Crystal, Symmetry, System, Functional, Remark, Result
K2SO3, P21/c, "K migration by the vacancy mechanism, charge: 1, path: the easiest", ML-HSE06 on a learned potential's paths, -, migration barrier 0.40 eV
glassy Si0.57Al0.43OxNy (N/(N+O) = 0.33), -, -, ML-r²SCAN with HSE06's shift, a learned potential made the glass; this method failed a lab check, estimated Tauc gap 5.41 eV
NiPd2Pt7Sb2, "Cmmm, no. 65", -, ML-r²SCAN, -, formation energy -0.20 eV/atom
yttrium oxide chloride, "Fddd, no. 70", -, ML-GW (G0W0 from r²SCAN), -, estimated band gap 7.43 eV
Sr3CaNi, "P2_1/m, no. 11", -, ML-r²SCAN, -, plasma frequency 2.11 eV
LiSrSb, "Pnma, no. 62", H in an interstitial position (H_i), "an ML model of the study of a defect (r²SCAN+rVV10, against HSE06's band edges)", further charges may be stable, "defect's formation energy in mid-gap, under the growth that favours it 1.05 eV"
ordered Rb0.5K0.5TaO3, "P2_1/c, no. 14", "Ta vacancy defect (Vac_Ta), in the growth that favours it most", ML-r²SCAN with HSE06 band edges, further charges may be stable, formation energy with Fermi level in mid gap 4.87 eV
Ga(SO4)F, C2/c, -, ML-r²SCAN+U and HSE06, -, electronic permittivity 2.57